Surrogate-model predictions

With ML-estimated r2SCAN+rVV10, we obtain for tetragonal NbRu(111) on top of hexagonal WC(11-20) an interfacial work of separation of 4.9 J/m². Calculations on I4/mmm In(101) on P63/mmc Mg(0001) with ML-estimated r2SCAN+rVV10 yield an interfacial work of separation of 1.13 J/m². Calculations on Pm-3m ErMg(100) on Pm-3m Fe4N(100) with ML-estimated r2SCAN+rVV10 yield an interfacial work of separation of 3.2 J/m². Calculations on cubic YZn(111) on top of rhombohedral NaNO<sub>3</sub>(0001) with ML-estimated r2SCAN+rVV10 (remark: this method failed a lab check: work of separation) yield an interfacial work of separation of 2.09 J/m².